Surrogate-model predictions

Q: What does ML-predicted r²SCAN+rVV10 give for Ca-terminated CaTiO3(010) (orthorhombic perovskite structure) with a Ta(110) overlayer (remark: this method failed a lab check: a work of adhesion's change between two substrates)?
A: The work of separation is 1.7 J/m².

Task: estimate the ML-predicted r²SCAN+rVV10 result for the rhombohedral RbHoS2(0001)/tetragonal AgAuF4(112) interface.
Answer: work of separation 0.8 J/m²